Values estimated by a neural network for materials that may not exist (not first-principles results):

Si43As38Sb19 glass (at.%) by ML-r²SCAN+D3 (remark: a learned potential made the glass) => estimated gap without tail states 1.4 eV
Ag1 Sr2 Zn5 [Cmcm] by ML-r2SCAN meta-GGA => bulk modulus 47 GPa
Cr1 Ge1 [P4/nmm] by ML-r2SCAN meta-GGA => resistivity at 300 K 44 μΩ cm
β-Al1.5In0.5O3/β-AlIn0.5Ga0.5O3 on β-Al0.5Ga1.5O3(010) by an ML model of a dielectric-dependent hybrid with spin–orbit coupling (remark: this method failed a lab check) => hole barrier from the first layer into the second -0.2 eV
Mo4 O12 Ra1 Sb2 [I4/m] by ML-r2SCAN meta-GGA => mean linear thermal expansion at 300 K 6 ppm/K
ZrAg on AlP(001) by ML-r2SCAN meta-GGA => interface energy -0.1 J/m²
F24 P8 Pt1 Ru1 [R3m], (01-15) surface by ML-r²SCAN+rVV10 => ionization potential 6.1 eV
TaSb3(PO4)6 [R3] by ML-r2SCAN meta-GGA => hole mass 9 m_e
crystalline Zr3TaN4/amorphous ZrO2 by ML-r2SCAN meta-GGA (remark: a learned potential made the glass; this method failed a lab check) => effective work function 3.7 eV
Ti0.91La0.09O1.35N0.4 glass by ML-r²SCAN with HSE06's shift (remark: a learned potential made the glass; this method failed a lab check) => estimated Tauc gap 3.3 eV
Al2 Mg1 O4 [Pnma], Li_Mg by ML-HSE06 hybrid DFT (remark: further charges may be stable) => transition level above valence band (0/-1) 0.6 eV
Al1 Mo1 Nb4 [P-4m2] by ML-r2SCAN meta-GGA => bulk modulus 180 GPa
In3 N1 S3 [Cm], T/K = 300 by ML-r²SCAN+rVV10 => isotopically pure lattice thermal conductivity 4 W/(m K)
TiAl3 in contact with InAs (001) by ML-r2SCAN meta-GGA => interface energy 0.9 J/m²
Mn1 Sc5 [C2/m] by ML-r2SCAN meta-GGA => energy of formation 0.0 eV per atom
La1 Si2 Ti2 [I4/mmm] by ML-r2SCAN meta-GGA => energy of formation -0.7 eV per atom